Machine-learning estimates, not calculations

We ran ML-estimated HSE06 on O in place of one P atom paired with a Co atom at an interstitial site in cubic InP in F-43m and found that its energy lowering upon pairing, O_P(0) + Co_i(+1) → O_P–Co_i(+1) is 0.32 eV.

We ran ML-HSE06 on Nb migration by the interstitial mechanism in ZnSe in F-43m (zinc-blende, charge +4) and found that its long-range migration barrier is 1.72 eV.

We ran estimated HSE06 on interstitial Cr next to interstitial Fe in polar orthorhombic HfO2 (remark: shallow levels aren't counted) and found that its charge transition level (+1/0) below the conduction band minimum is 2.33 eV.

When As in place of one Hf atom paired with a Zr_Hf substitution in hafnon, HfSiO4 is calculated with surrogate HSE06, the binding energy (positive if they attract) (As_Hf(-1) + Zr_Hf(0) → As_Hf–Zr_Hf(-1)) is 0.09 eV.

When O at a Hf site paired with substitutional Y on the Zr sublattice in Hf0.5Zr0.5O2 in hafnia's polar orthorhombic form, with Hf and Zr in alternate (001) planes is calculated with ML-estimated HSE06 (remark: shallow levels aren't counted), the energy of the -5/-6 transition above the valence band top is 5.36 eV.

When Cd migration by the interstitial mechanism in SiC in P63mc (4H, charge 0) is calculated with ML-HSE06, the migration energy is 1.16 eV.

When Ta on the Al sublattice in the first coordination shell of an interstitial Al atom in rhombohedral LaAlO3 is calculated with surrogate HSE06, the binding energy (attraction positive) for Ta_Al(+1) + Al_i(+1) → Ta_Al–Al_i(+2) is 0.75 eV.

When C at an O site paired with Mo replacing a Ga atom in β-Ga2O3 in C2/m is calculated with surrogate HSE06, the Fermi-level-dependent binding energy at mid-gap is -0.17 eV.

We ran ML-predicted HSE06 on Ga on O's site next to Ge on In's site in bixbyite In2O3 and found that its binding energy of the 0 complex is 1.4 eV.

When interstitially diffusing N carrying total charge -3 in quartz-type GeO2 is calculated with ML-estimated HSE06, the energy barrier for diffusion (excluding formation) is 1.56 eV.

We ran surrogate HSE06 on Ge at a site normally held by Ga and one Ba atom in place of a host Ga atom side by side in zinc-blende GaP and found that its binding energy (positive if they attract) (Ba_Ga(0) + Ge_Ga(+1) → Ba_Ga–Ge_Ga(+1)) is 0.26 eV.

We ran surrogate HSE06 on a nearest-neighbor pair of a Sr_La substitution and B replacing a La atom in hexagonal La2O3 and found that its binding energy in the neutral charge state is 0.7 eV.